Surrogate-model predictions for known or invented materials (not calculations):

[ML-r2SCAN+rVV10] tetragonal Cs2KRbMg4P4 (111) (space group P4/nmm): ionization potential = 2.6 eV